Estimates, from a fitted model

compound | ML-estimated band gap [electronvolts]
K2PtC6O6 [P-31m], 3.3
Bi0.9Sb0.1S2, 1.2
thallium tin telluride Tl0.005Sn0.995Te, 0.23
holmium copper oxide Ho2CuO4, 1.7
CaSiP2, 2.1
zinc mercury selenide Zn0.96Hg0.04Se, 2.3
Sb0.46Bi0.54SI, 1.7
KAsS2, 2.2
silver aluminum gallium telluride AgAl0.95Ga0.05Te2, 2.2
Sr1.724H2.447Cl0.25Br0.75, 3.4
Fe2H2Se2O7 [No. 14], 2.7
Sn0.78Ca0.22Se, 0.76
Li2EuGeO4, 2.8
magnesium iron tungsten oxide Mg2FeWO5, 1.4
Zn2NCl0.91Br0.09, 3.2
Nb6Sn2Pt5Se14S12, 1.0
BaAl2GeSe6, 2.5
zirconium titanium oxide Zr0.6Ti0.4O2 [No. 141], 3.6
CuTb0.41In0.59Te2, 0.9
sodium potassium chloride Na0.9K0.1Cl, 8.3
KB5CdO9, 3.9
Sr3B2N4, 3.5
silver potassium oxide Ag1.65K0.35O, 1.6
Cs2FeAgCl6, 1.9